Estimates for ideal, clean interfaces

## NbRh3(111)/hexagonal MoTe2(0001) interface
ML-estimated r²SCAN+rVV10 results
remark: this method failed a lab check: work of separation
W_sep: 1.68 J m⁻²

## Fd-3m Ti2C(100) on I41/amd MoB(001)
ML-estimated r²SCAN+rVV10 results
W_sep: 4.79 J m⁻²

## Pnnm PtO2(010) on Pnma LaGaO3(001)
ML-estimated r²SCAN+rVV10 results
W_sep: 2.73 J m⁻²

## NdCd(110)/BaWO4(112) interface
ML-estimated r²SCAN+rVV10 results
remark: this method failed a lab check: work of separation
W_sep: 0.91 J m⁻²

## AgAlTe2(110)/Rb2PtS2(001) interface
ML-estimated r²SCAN+rVV10 results
W_sep: 0.3 J m⁻²

## LaZn5(0001)/hexagonal GaN(10-10) interface
ML-estimated r²SCAN+rVV10 results
remark: this method failed a lab check: work of separation
W_sep: 2 J m⁻²

## TiAlN2(001) [rock salt (100)]/Ru4Si3(001) interface
ML-estimated r²SCAN+rVV10 results
W_sep: 2.95 J m⁻²

## Im-3m Ta(110) on Pn-3m Cu2O(110)
ML-estimated r²SCAN+rVV10 results
remark: this method failed a lab check: work of separation
W_sep: 3.27 J m⁻²